Machine-learning estimates, not calculations

Task: estimate the ML-r²SCAN+rVV10 result for Fm-3m Co(111) on Cmcm CrB(111).
Answer: ideal work of separation 4.5 J/m²

Task: estimate the ML-r²SCAN+rVV10 result for R-3m MgAl2Se4(0001)/R-3m SrZrN2(10-14).
Answer: ideal work of separation 0.4 J/m²

Q: What does ML-r²SCAN+rVV10 give for Pm-3m LaPb3(100)/Fm-3m Ac(111)?
A: The ideal work of separation is 1.8 J/m².

Task: estimate the ML-r²SCAN+rVV10 result for P63mc Ru7B3(0001)/Pmn21 AgCu2PS4(010) (remark: this method failed a lab check: work of separation).
Answer: ideal work of separation 2.5 J/m²

Task: estimate the ML-r²SCAN+rVV10 result for Fd-3m NdMg2(111)/Fm-3m Ag(111).
Answer: ideal work of separation 1.9 J/m²

Task: estimate the ML-r²SCAN+rVV10 result for Ta(110)/CeO2(110) (remark: this method failed a lab check: a work of adhesion's change between two substrates).
Answer: ideal work of separation 3 J/m²

Q: What does ML-r²SCAN+rVV10 give for I4/mmm Pt2Si(101)/P-3m1 Sc2C(01-11)?
A: The ideal work of separation is 3 J/m².

Q: What does ML-r²SCAN+rVV10 give for P4/nmm NdSF(001)/P-43m Cu3VSe4(100)?
A: The ideal work of separation is 0.8 J/m².

Q: What does ML-r²SCAN+rVV10 give for C2/m Ni3Sn4(100)/Pm-3m ScPt3(100)?
A: The ideal work of separation is 3.5 J/m².

Q: What does ML-r²SCAN+rVV10 give for P4/mmm TiAl(101)/P-6m2 MoP(10-11)?
A: The ideal work of separation is 3.9 J/m².

Task: estimate the ML-r²SCAN+rVV10 result for Fm-3m NbC(100) on Fm-3m InTe(100).
Answer: ideal work of separation 1.1 J/m²

Task: estimate the ML-r²SCAN+rVV10 result for P4/nmm LaSF(001) on I-42m Cu2ZnSiTe4(001).
Answer: ideal work of separation 0.9 J/m²

Q: What does ML-r²SCAN+rVV10 give for Fm-3m Fe3Si(110)/P-3m1 Ba3MgNb2O9(10-12) (remark: this method failed a lab check: work of separation)?
A: The ideal work of separation is 1.5 J/m².

Task: estimate the ML-r²SCAN+rVV10 result for P63/mmc Os(0001)/I4/mcm V5Si3(101).
Answer: ideal work of separation 5.3 J/m²

Task: estimate the ML-r²SCAN+rVV10 result for Im-3m Li(110) on P63/mmc RhTe(10-10).
Answer: ideal work of separation 2 J/m²

Task: estimate the ML-r²SCAN+rVV10 result for Fddd TiSi2(010)/Cmce KO(111) (remark: this method failed a lab check: work of separation).
Answer: ideal work of separation 0.9 J/m²

Task: estimate the ML-r²SCAN+rVV10 result for Ce(111) on ZnO(11−20) (wurtzite structure) (remark: this method failed a lab check: a work of adhesion's change between two substrates).
Answer: ideal work of separation 2.4 J/m²

Task: estimate the ML-r²SCAN+rVV10 result for Ce(111) on HfC(110) (rock salt structure) (remark: this method has passed no lab check, and failed one on pairs that react).
Answer: ideal work of separation 4.1 J/m²

Task: estimate the ML-r²SCAN+rVV10 result for Pm-3m YMg(100)/Cmcm TiSi2(010).
Answer: ideal work of separation 3 J/m²

Q: What does ML-r²SCAN+rVV10 give for Fm-3m TbAs(100)/Fm-3m Cu(111)?
A: The ideal work of separation is 1.8 J/m².

Task: estimate the ML-r²SCAN+rVV10 result for I4/mmm VNi3(001)/P4/nmm WO3(001) (remark: this method failed a lab check: work of separation).
Answer: ideal work of separation 1.6 J/m²

Task: estimate the ML-r²SCAN+rVV10 result for Pm-3m AuZn(110)/Fm-3m KF(100) (remark: this method failed a lab check: work of separation).
Answer: ideal work of separation 0.4 J/m²

Task: estimate the ML-r²SCAN+rVV10 result for Pm-3m ScRh3(111) on Pm-3m SrMnO3(111) (remark: this method failed a lab check: work of separation).
Answer: ideal work of separation 2.8 J/m²

Task: estimate the ML-r²SCAN+rVV10 result for Fm-3m MgO(100)/Amm2 KNbO3(100).
Answer: ideal work of separation 0.4 J/m²